Estimates for ideal, clean interfaces

Within ML-r²SCAN+rVV10, the Fm-3m La(111)/P4/nmm SnO(001) interface (remark: this method failed a lab check: work of separation) is found to have a work of separation of 0.93 J/m².

Y(0001) on a NiGe(011) substrate was studied in ML-r²SCAN+rVV10 (remark: this method has passed no lab check, and failed one on pairs that react), where its work of separation equals 3.25 J/m².

the Pm-3n V$_3$Si(100)/P-3m1 MgBr$_2$(0001) interface was studied in ML-r²SCAN+rVV10 (remark: this method failed a lab check: work of separation), where its work of separation equals 0.46 J/m².

Within ML-r²SCAN+rVV10, the Pm-3m RuAl(100)/I4/mmm Hf$_3$Te$_2$(001) interface is found to have a work of separation of 2.04 J/m².

Within ML-r²SCAN+rVV10, the I-43d Y$_2$C$_3$(100)/P-6m2 ZrTe(10-10) interface is found to have a work of separation of 1.26 J/m².

Within ML-r²SCAN+rVV10, Fd-3m LaRu2(100) on P41212 MgAs4(101) (remark: this method failed a lab check: work of separation) is found to have a work of separation of 2.61 J/m².

the I4/mmm MoSi$_2$(001)/P4/mmm NbIr(101) interface was studied in ML-r²SCAN+rVV10, where its work of separation equals 4.16 J/m².

Within ML-r²SCAN+rVV10, CoAl(110) on a Ta-terminated tungsten carbide-structured TaN(0001) substrate (remark: this method has passed no lab check, and failed one on pairs that react) is found to have a work of separation of 5.15 J/m².